Learned estimates of DFT results for possibly hypothetical materials (not simulated directly).

Task: estimate the ML-DFT (r2SCAN) result for Be5PtTe6 (P42/mmc).
Answer: high-frequency dielectric constant ε_∞ (r2SCAN) 7.83

Task: estimate the ML-DFT (r2SCAN) result for Y4Al6O15 (C2/c).
Answer: ε_inf 3.22

Task: estimate the ML-DFT (r2SCAN) result for ordered K₀.₁₂₅Li₀.₈₇₅HCl₂ (Cm).
Answer: high-frequency dielectric constant ε_∞ (r2SCAN) 2.43

Task: estimate the ML-hybrid DFT (HSE06) result for CdGaSbS (R3m).
Answer: ε_inf 8.6

Q: What does ML-DFT (r2SCAN) give for the lithium indium molybdenum oxide LiInMo₂O₈ (C2/c)?
A: The high-frequency dielectric constant ε_∞ (r2SCAN) is 4.73.

Task: estimate the ML-DFT (r2SCAN) result for Ba₂CaAlO₄F (Fmmm).
Answer: high-frequency dielectric constant ε_∞ (r2SCAN) 3.40

Q: What does ML-DFT (r2SCAN) give for the plutonium oxide PuO₃ (Amm2)?
A: The high-frequency dielectric constant ε_∞ (r2SCAN) is 6.20.

Task: estimate the ML-r²SCAN and r²SCAN+rVV10 result for the rubidium copper titanium sulfide Rb₂Cu₂TiS₄ (P4₂/mcm).
Answer: ε_inf 5.01